Every entry in this file is a machine-learned estimate of what the listed functional would return, not a calculated or measured result. Some random noise has been added.

For the interfacial segregation energy for the Te_Ge substitutional defect at the interface that Ge (110) forms with TiSi₂ (C54) (remark: an idealized interface), the ML-r²SCAN value is about -2.29 eV.
The segregation energy (final minus initial energy as the dopant leaves the semiconductor interior for the best interface site) for an interface between RhSn and Si (111) containing Sn occupying one Si site (remark: an idealized interface), according to ML-r²SCAN, is -0.83 eV.
With the ML-r²SCAN functional, the interface segregation energy (lowest-energy interface site minus semiconductor bulk site) for TiCr₂ on Si (111) with the Fe_i defect at the interface (remark: an idealized interface) works out to about -3.2 eV.
At the ML-r²SCAN level, the interface segregation energy for Er on Si (100) with a single Ta interstitial at the interface (remark: an idealized interface) is -2.2 eV.
When an interstitial Hf atom placed at the a-La₂O₃-on-Si (100) interface (remark: an idealized interface; a learned potential made the glass) is treated with ML-r²SCAN, the segregation energy (energy change on moving the dopant from inside the semiconductor to its most stable interface site) is -1.52 eV.
Note that the ML-r²SCAN segregation energy (best interface site versus semiconductor bulk, negative values favour pile-up) for an interstitial Zn atom at the Si (100) face beneath a layer of ZrCr₂ (remark: an idealized interface) is -2.0 eV.
If ML-r²SCAN is used for a single C interstitial at the interface of Si (111) with an overlayer of Mo (remark: an idealized interface), the resulting interface segregation energy (lowest-energy interface site minus semiconductor bulk site) is about -2.56 eV.
Estimated dopant segregation energy for interstitial Fe sitting between the a-La₀.₈Si₀.₂O₁.₆ film and the Si (100) surface (remark: an idealized interface; a learned potential made the glass) (ML-r²SCAN): -0.2 eV.
For Ga at a site normally held by Ge at the Ge (100) face beneath a layer of Mo₈P₅ (remark: an idealized interface), we find the ML-r²SCAN segregation energy per dopant atom to be -0.3 eV.
In this work, the segregation energy per dopant atom for O at an interstitial site located at the Si (100)/YB₂ boundary (remark: an idealized interface) at the ML-r²SCAN level is -1.44 eV.
Method: ML-r²SCAN; property: interface segregation energy; structure: one Bi atom in place of a host Si atom at the boundary between SiGe (110) and a film of Pt₃Si (cementite type) (remark: an idealized interface); value: -1.6 eV.
Modelling substitutional Sn on the Si site located at the SiGe (110)/NbGe₂ boundary (remark: an idealized interface) with ML-r²SCAN, one finds that the interfacial dopant segregation energy is -0.5 eV.
Using ML-r²SCAN, we find that the dopant segregation energy for the Ru interstitial at the boundary between Ge (111) and a film of Al (remark: an idealized interface) is about -3.8 eV.
Question: For Sb substituting for Ge at the buried interface of Zr-covered Ge (100) (remark: an idealized interface), what is the interfacial dopant segregation energy in ML-r²SCAN? Answer: -1.19 eV.
Entry for Mn at an interstitial site at the interface between Yb and Si (110) (remark: an idealized interface): ML-r²SCAN interface segregation energy = about -1.7 eV.
For one P atom in place of a host Si atom at an interface site in the Rh/Si (111) stack (remark: an idealized interface), ML-r²SCAN gives the dopant segregation energy (positive if the dopant prefers the semiconductor interior to every interface site) as about -1.0 eV.
Property: segregation energy (minimum dopant energy over interface sites minus its energy within the semiconductor); system: Zn on a host lattice site in the interfacial region of NiGe (MnP type)/SiGe (100) (remark: an idealized interface); ML-r²SCAN value: -1.0 eV.
Evaluating the segregation energy (dopant energy at the best interface site minus that inside the semiconductor) for Al at a site normally held by Si located at the Si (110)/YRh₅ (relaxed from COD 1523668) boundary (remark: an idealized interface) with ML-r²SCAN gives -1.59 eV.
